Within ML-HSE, YAgGe2O6 (Pbcm) is found to have a predicted band gap of 3.37 eV.

Dy2BiO5 (P-1) was studied in ML-r2SCAN+rVV10, where its heat of formation equals -2.89 eV/atom.